ML-r2SCAN with HSE06 band edges gives As-site N in As$_2$MgSi [I$\bar{4}$2d, #122] (defect formation energy minimized over growth conditions) (remark: further charges may be stable) a defect formation energy at mid-gap of 1.99 eV.

ML-r2SCAN with HSE06 band edges predicts that the In vacancy in indium sulfide (In$_2$S$_3$) [Imm2, #44] (defect formation energy minimized over growth conditions) (remark: further charges may be stable) has a defect formation energy at mid-gap of 1.49 eV.